Estimated by a model fitted to DFT

Calculations on the nearest-neighbour configuration of one Ge atom in place of a host Zn atom and one S atom in place of a host O atom in wurtzite ZnO with ML-estimated HSE06 yield a binding energy (positive if they attract) (between neutral defects) of 0.17 eV.

Calculations on a complex of rhenium at a tungsten site and tantalum on the tungsten site in tungstenite (WS2) [P63/mmc] with surrogate HSE06 yield a pair binding energy (Re_W(+1) + Ta_W(-1) → Re_W–Ta_W(0)) of 0.43 eV.

With surrogate HSE06, we obtain for a complex of a single Zr atom replacing In and interstitial Na at nearest-neighbour separation in bixbyite In2O3 a binding energy evaluated at the conduction band's bottom of -0.33 eV.

With surrogate HSE06, we obtain for Sn on Al's site next to W on Al's site in w-AlN a fixed-charge binding energy for Sn_Al(+1) + W_Al(0) → Sn_Al–W_Al(+1) of 0.16 eV.

Calculations on vacancy-assisted Sb on Ca sites (with V_Ca) with charge -1 in CaF2 (fluorite-type) with ML-r2SCAN yield a migration barrier of 1.9 eV.

With estimated r2SCAN, we obtain for the 0 state of Cr atom at an interstitial site in rock-salt MgO an energy barrier for diffusion (excluding formation) of 0.48 eV.

With estimated r²SCAN, we obtain for interstitial vanadium diffusion in diamond-cubic silicon (1+ charge state) a migration barrier of 1.29 eV.

Calculations on the +2 state of the interstitial Ni atom in Ge (diamond-cubic) with estimated r2SCAN yield an activation energy for migration of 0.46 eV.

Calculations on C on the O sublattice paired with O substituting for Al at nearest-neighbour distance in rhombohedral LaAlO3 [R-3c] with surrogate HSE06 (remark: shallow levels aren't counted) yield a +1/0 ionization level above the VBM of 3.13 eV.

Calculations on a complex of substitutional In on the Si site and F on the N sublattice at nearest-neighbour separation in orthorhombic Si2N2O with surrogate HSE06 (remark: shallow levels aren't counted) yield a (-1/-3) level measured from the valence band maximum of 5.96 eV.

Calculations on a copper atom at an interstitial site beside a C_i interstitial in rutile GeO2 with estimated HSE06 yield a complex binding energy with E_F at the valence band's top of -2.23 eV.

With surrogate HSE06, we obtain for an Y atom occupying a Hf site next to interstitial Li in monoclinic HfO2 (remark: shallow levels aren't counted) a position of the -1/-2 level above the VBM of 5.6 eV.

Calculations on Ga on Zn's site next to W on Zn's site in crystalline InGaZnO4, with Ga and Zn ordered in rows with ML-predicted HSE06 (remark: shallow levels aren't counted) yield a +5/+4 ionization level above the VBM of 1.25 eV.

Calculations on vanadium migration by the interstitial mechanism in Y2O3 [Ia-3] (bixbyite, charge 0) with estimated r2SCAN yield a migration barrier of 1.77 eV.

Calculations on a vacancy on the O sublattice as a nearest neighbour of a single Cr interstitial in monoclinic ZrO2 with estimated HSE06 (remark: shallow levels aren't counted) yield a transition level above valence band (+5/+4) of 1.37 eV.

Calculations on C on Si's site next to interstitial vanadium (V, which isn't a vacancy) in 4H-SiC [P63mc] with ML-hybrid DFT (HSE06) yield a binding energy E$_b$ for C$_{\mathrm{Si}}^{0}$ + vanadium$_{\mathrm{i}}^{2+}$ ⇌ (C$_{\mathrm{Si}}$–vanadium$_{\mathrm{i}}$)$^{2+}$ (energy cost of separating the pair) of 1.86 eV.

With estimated HSE06, we obtain for the As_Ga-Ba_Ga complex in zinc-blende GaAs a stabilization energy of the pair in As_Ga(+2) + Ba_Ga(-1) → As_Ga–Ba_Ga(+1) of 0.9 eV.

With estimated r2SCAN, we obtain for diffusing Bi interstitials [-1] in β-Si3N4 an energy barrier for diffusion (excluding formation) of 0.27 eV.

With estimated HSE06, we obtain for a complex of the Ag_Cu substitutional defect and the Sn_Cu substitutional defect at nearest-neighbour separation in cuprite (Cu2O) (remark: shallow levels aren't counted) a transition level above valence band (0/-1) of 1.89 eV.

Calculations on B on In's site next to a vacancy of In in zinc-blende InP with surrogate HSE06 (remark: shallow levels aren't counted) yield a -2/-3 level relative to the VBM of 1.06 eV.

With surrogate HSE06, we obtain for Cd on Si's site next to N on O's site in α-quartz SiO2 a Fermi-level-dependent binding energy at the valence band's top of 3.82 eV.

With ML-HSE06, we obtain for a Sc_Hf substitution beside S substituting for O in hafnon, HfSiO4 (remark: shallow levels aren't counted) a position of the +1/-1 level above the VBM of 2.1 eV.

Calculations on mobile interstitial Hf in charge state +2 in litharge-type SnO with ML-r2SCAN yield a migration barrier of 1.35 eV.

With surrogate HSE06, we obtain for the Se-on-O substitution and a single Al atom replacing Ga side by side in β-Ga2O3 a binding energy for E_F pinned at the conduction band's bottom of -0.14 eV.

Calculations on N replacing an O atom paired with S on the O site in α-Al2O3 with estimated HSE06 (remark: shallow levels aren't counted) yield a transition level above valence band (+1/0) of 2.77 eV.

Calculations on the Y interstitial with charge +1 in GaN [P63mc] (wurtzite) with ML-predicted r2SCAN yield a hopping barrier for long-range diffusion of 1.65 eV.

Calculations on La on Sc's site next to interstitial N in cubic Sc2O3 with estimated HSE06 yield an association energy for La_Sc(0) + N_i(-2) → La_Sc–N_i(-2) of 0.51 eV.

With ML-estimated HSE06, we obtain for the N_O-Se_O complex in HfZrO4 [Pc] (an ordered alloy) a fixed-charge binding energy for N_O(-1) + Se_O(0) → N_O–Se_O(-1) of 0.14 eV.

With ML-predicted HSE06, we obtain for F substituting for As with an interstitial Na atom as its nearest neighbour in zinc-blende AlAs (remark: shallow levels aren't counted) a +1/-1 ionization level above the VBM of 1.42 eV.

With ML-predicted HSE06, we obtain for a nickel interstitial beside beryllium on the carbon site in diamond a binding energy (positive if they attract) (Be_C(0) + Ni_i(+1) → Be_C–Ni_i(+1)) of 3.6 eV.

With surrogate HSE06, we obtain for Mn at a site normally held by Zn and O on the Se sublattice side by side in sphalerite ZnSe (remark: shallow levels aren't counted) a ε(+1/0) − E_V of 0.28 eV.

With ML-predicted HSE06, we obtain for an Al atom occupying a La site next to a C interstitial in hexagonal La2O3 a binding energy for Al_La(0) + C_i(-2) → Al_La–C_i(-2) of 0.9 eV.